Compound & Functional & Remark & Work of separation [J/m2] \\
\hline
P-3m1 Ni2In3(10-10) deposited on I4/mmm Sr4As2O(101), coincidence cell 3 & ML-r2SCAN+rVV10 & this method failed a lab check & 1.41 \\
Fm-3m Al(111) on I-42d AgGaTe2(110) & ML-r2SCAN+rVV10 & this method failed a lab check & 0.72 \\
P63/mmc Ti2AlN(0001) on F-43m BeS(110) & ML-r2SCAN+rVV10 & this method failed a lab check & 2.26 \\
I-42d CuAlTe2(110) deposited on P6_3/m Nb3Te4(11-20) & ML-r2SCAN+rVV10 & this method failed a lab check & 0.63 \\
P6_3/mmc GaSe(0001) deposited on F-43m TaRuSb(110), coincidence cell 2 & ML-r2SCAN+rVV10 & this method failed a lab check & 0.57 \\
Fd-3m TiW(100) [bcc (100)] deposited on P-1 HfZrO4(001) [baddeleyite (001)] & ML-r2SCAN+rVV10 & this method failed a lab check & 2.63 \\
I4_1md TaP(101) deposited on F-43m BP(110) & ML-r2SCAN+rVV10 & this method failed a lab check & 2.50 \\
P-3m1 SnS2(0001) deposited on P-3m1 Ta2C(0001) & ML-r2SCAN+rVV10 & this method failed a lab check & 3.75 \\